| Formula | Symmetry | Case | Method | Remark | Result |
|---|---|---|---|---|---|
| ZnSe/InAsP (50% P) heterostructure on a (001) GaAs substrate | - | - | ML-HSE06+SOC | this method failed a lab check | valence band offset (ZnSe relative to InAs$_{0.5}$P$_{0.5}$) -0.9 eV |
| monoclinic LiCa$_2$AlAs$_2$Te | P2/m | neutral Te vacancy defect, Te-rich | ML-r²SCAN | - | formation enthalpy 4.4 eV |
| triclinic Ir$_2$Se$_2$O$_7$ | P-1 | - | ML-r²SCAN+rVV10 | - | electron band mass 1.7 m_0 |
| tetragonal PrCuGa$_3$ | I4mm | - | ML-r²SCAN+rVV10 | - | G 53 GPa |
| Si$_{0.34375}$Ge$_{0.625}$Sn$_{0.03125}$/SiGe (56.25% Ge) heterostructure on a (001) In$_{0.625}$Al$_{0.375}$As substrate | - | - | ML-HSE06+SOC | this method failed a lab check | conduction band offset (Si$_{0.4375}$Ge$_{0.5625}$ relative to Si$_{0.34375}$Ge$_{0.625}$Sn$_{0.03125}$) -0.1 eV |
| orthorhombic CuSiO$_3$·H$_2$O | Pnma | H interstitial, in the growth that favours it most | ML-r²SCAN+rVV10 with HSE06 band edges | further charges may be stable | defect formation energy with E$_F$ halfway between the VBM and CBM 0.9 eV |
| Fm-3m LiBr(100)/R-3c Al$_2$O$_3$(0001) heterointerface | - | - | ML-r²SCAN+rVV10 with HSE06 band edges | - | valence band offset (LiBr relative to Al$_2$O$_3$) 1.2 eV |
| tetragonal NaAlSe$_2$ (001) | I4/mcm | from the bulk band edges | ML-HSE06 | - | valence band maximum below the vacuum level 5.2 eV |